Approximate values from a learned model for materials that may not exist.

crystal  space group  system  method  barrier height for migration [eV]
Ce5Cu8Bi3As  R3  Ce migration by the vacancy mechanism, path: the easiest  ML-r2SCAN+rVV10 on a learned potential's paths  1.5
TaCu2KS4  Ama2  K diffusion via vacancies, ion charge: 1, path: the easiest  ML-r2SCAN on a learned potential's paths  0.5
ordered CdTe0.75Se0.25  P-43m  Se hopping between interstitial positions, path: the easiest  ML-r2SCAN+rVV10 on a learned potential's paths  0.5
Ir3Y4O12  P-1  Y diffusion via vacancies, ion charge: 3, path: the easiest  ML-r2SCAN on a learned potential's paths  2.4
FeMnSi  Pnma  Fe hopping between interstitial positions, path: the easiest  ML-r2SCAN on a learned potential's paths  0.8
Bi2CdCs4  R-3m  Cd hopping between interstitial positions, ion charge: 3, path: the easiest  ML-r2SCAN+rVV10 on a learned potential's paths  0.4
RbBaBiF6  P4/n  Ba migration by the vacancy mechanism, charge: 1, path: the easiest  ML-HSE06 on a learned potential's paths  1.8
AgInTe2  I-42d  Ag migration by the vacancy mechanism, charge: 1, path: the easiest  ML-r2SCAN+rVV10 on a learned potential's paths  0.7